Task: estimate the ML-r2SCAN with HSE06 band edges result for antisite silicon on the germanium sublattice (SiGe) in Rb2GeSi3O9 (space group P63/m, #176) (remark: further charges may be stable).
Answer: transition level ε(+/0) measured from the VBM 1.1 eV